{"compound": "NbCo2Au", "space_group": "Cmcm", "method": "ML-r2SCAN", "atomic volume [Å³ per atom]": 14.0}
{"compound": "Ag8TiTe6", "space_group": "C2", "method": "ML-r2SCAN shifted to the HSE06 gap", "estimated absorption onset relative to the band gap [eV]": 0.141}
{"compound": "ScHf3W2C6", "space_group": "P3m1", "method": "ML-r2SCAN", "maximum plasma frequency [eV]": 3.37}
{"compound": "Mg5Nb3S8", "space_group": "R-3m", "method": "ML-r2SCAN", "ε″ (interband, 5 eV)": 6.28}
{"compound": "RuY4(AsO4)4", "space_group": "P212121", "method": "ML-r2SCAN+U", "density ρ [g/cm3]": 5.06}
{"compound": "MnNb4Zn3", "space_group": "Pmmm", "method": "ML-r2SCAN", "ε″ (interband, 5 eV)": 8.9}
{"compound": "In3Al2BiSb4", "space_group": "R3m", "method": "ML-r2SCAN", "estimated derivative of the band gap with respect to ln V [eV]": -5.31}
{"compound": "Zr4N3", "space_group": "C2/m", "method": "ML-r2SCAN", "magnetic moment per atom [μB/atom]": 0.000}
{"compound": "NbPd", "space_group": "P4/mmm", "method": "ML-r2SCAN", "unscreened free-electron (Drude) plasma energy [eV]": 6.67}
{"compound": "CsLiNpSe3", "space_group": "Cmcm", "method": "ML-r2SCAN+rVV10", "separation of the two highest valence bands in the VBM spin channel [eV]": 0.005}
{"compound": "BaAl2Ti2O8", "space_group": "C2/c", "method": "ML-r2SCAN", "highest polar LO phonon frequency [1/cm]": 997}
{"compound": "Mg2GaSbS6", "space_group": "R3", "method": "ML-HSE06", "birefringence δ": 0.029}
{"compound": "Pd9Mo2In", "space_group": "R3m", "method": "ML-r2SCAN", "maximum plasma frequency [eV]": 3.67}
{"compound": "Ca2Zn3AlGe4", "space_group": "Cm", "method": "ML-r2SCAN", "optical reflectivity R at 550 nm [%]": 52.1}
{"compound": "Y2V2Ga7CuPd6", "space_group": "P4/mmm", "method": "ML-r2SCAN", "atomic volume [Å³ per atom]": 16.5}
{"compound": "K2IrO3", "space_group": "C2/m", "method": "ML-r2SCAN", "estimated direct-gap volume deformation potential aV [eV]": 0.45}